Task: estimate the ML-r2SCAN meta-GGA result for orthorhombic Lu3MoO7 (No. 63).
Answer: estimated aV (lowest direct gap) 0.28 eV

Q: What does ML-r2SCAN+rVV10 give for orthorhombic Ba2GeS2Se2 (No. 40)?
A: The estimated aV (lowest direct gap) is 0.57 eV.

Task: estimate the ML-r2SCAN meta-GGA result for monoclinic BaGa4O7 (No. 15).
Answer: estimated aV (lowest direct gap) -4.04 eV

Q: What does ML-r2SCAN meta-GGA give for monoclinic Ag2O3Te (No. 14)?
A: The estimated aV (lowest direct gap) is 0.94 eV.

Task: estimate the ML-r2SCAN meta-GGA result for tetragonal Cu2RaS2 (No. 139).
Answer: estimated aV (lowest direct gap) 0.87 eV

Task: estimate the ML-r2SCAN+U result for rhombohedral BS3V (No. 167).
Answer: estimated aV (lowest direct gap) 0.50 eV

Q: What does ML-r2SCAN meta-GGA give for triclinic Bi4GePb5SnTe13 (No. 1)?
A: The estimated aV (lowest direct gap) is 2.39 eV.

Q: What does ML-r2SCAN+rVV10 give for C22H32N12O10Zn (P-1)?
A: The estimated aV (lowest direct gap) is 0.90 eV.